Properties predicted by machine learning (not calculations):

With ML-DFT (r2SCAN), we obtain for Hf₂₄O₆₄PbSi₇ (P4̄2m) (remark: without LO-TO splitting) a top zone-centre optical mode of 929 cm^-1. Calculations on BaIn₇Mg₈Sn (P6₃/mmc) with ML-DFT (r2SCAN) (remark: without LO-TO splitting) yield a top zone-centre optical mode of 252 cm^-1. With ML-DFT (r2SCAN), we obtain for Ba₆O₁₈TiZr₅ (C2/m) (remark: without LO-TO splitting) a top zone-centre optical mode of 798 cm^-1. Calculations on C₂H₃Cd₂N₃O₅S (C2/c) with ML-DFT (r2SCAN) (remark: without LO-TO splitting) yield a top zone-centre optical mode of 3589 cm^-1. With ML-r2SCAN+rVV10, we obtain for Cl₆KNaRe (P3̄1c) (remark: without LO-TO splitting) a top zone-centre optical mode of 342 cm^-1. With ML-DFT (r2SCAN), we obtain for AlHf₂Ta (P4/mmm) (remark: without LO-TO splitting) a top zone-centre optical mode of 242 cm^-1. With ML-DFT (r2SCAN), we obtain for Ge₂Ir₂Pr (C2/m) (remark: without LO-TO splitting) a top zone-centre optical mode of 257 cm^-1. Calculations on LaO₄Y (P2/c) with ML-DFT (r2SCAN) (remark: without LO-TO splitting) yield a top zone-centre optical mode of 834 cm^-1. Calculations on CrF₅O₂Zn (Imma) with ML-r2SCAN+U (remark: without LO-TO splitting) yield a top zone-centre optical mode of 1415 cm^-1. Calculations on AlB₁₅Mg₈O₃₂ (R3̄m) with ML-PBE0 (remark: without LO-TO splitting) yield a top zone-centre optical mode of 1321 cm^-1. Calculations on Mn3Fe3(PO4)4 (P21) with ML-r2SCAN+U (remark: without LO-TO splitting) yield a top zone-centre optical mode of 1153 cm^-1. Calculations on RbClO4 (Pnma) with ML-DFT (r2SCAN) (remark: without LO-TO splitting) yield a top zone-centre optical mode of 1186 cm^-1. With ML-DFT (r2SCAN), we obtain for CaY2RhO6 (P-1) (remark: without LO-TO splitting) a top zone-centre optical mode of 659 cm^-1. With ML-DFT (r2SCAN), we obtain for Ca2K3NaO6 (C2/m) (remark: without LO-TO splitting) a top zone-centre optical mode of 679 cm^-1. Calculations on NiSi₂Tm (Cmcm) with ML-DFT (r2SCAN) (remark: without LO-TO splitting) yield a top zone-centre optical mode of 444 cm^-1. With ML-r2SCAN+U, we obtain for F₇PdSc (P3m1) (remark: without LO-TO splitting) a top zone-centre optical mode of 678 cm^-1.